Estimates, from a fitted model

For each compound: ML-estimated volume per atom [Å³]; ML-estimated room-temperature thermal conductivity [W/(m K)]; ML-estimated bulk modulus K [gigapascals]
NdMnAsO₀.₉₂F₀.₀₈ = 18.44 4.32 75
BaCaSbF = 28.6 1.65 38.9
KNi₂HC = 14.62 13.9 50
SrNdFe₂O₆ = 11.80 5.7 152
Sr₃InAuO₆ = 14.78 1.45 111
NiCl₂O₈ = 12.77 3.00 31.5
H3AsCl2OF3 = 14.93 0.84 10.6
YNa₂RbF₆ = 15.92 1.48 38.6
orthorhombic Yb₉Bi₉Rh₄ (Pbam, No. 55) = 26.1 3.51 64
YPdSn = 21.6 15.6 98
KLaTeSe (P21/c) = 35.0 1.79 30.9
SiH₆CCl₃N₃ = 14.08 1.46 9.9
BaPbP₂O₇ = 14.46 1.29 53
orthorhombic RbNaO (Pnma, No. 62) = 18.82 1.51 34.7
RbCu = 37.5 25.0 9.6
Dy₂ZnSi₄O₁₂ = 12.51 2.54 133